Estimated by a model fitted to DFT

NdPt$_{2}$(100) on top of Ir$_{3}$Ge$_{7}$(100) by surrogate r²SCAN+rVV10 → work of separation 2.82 J/m²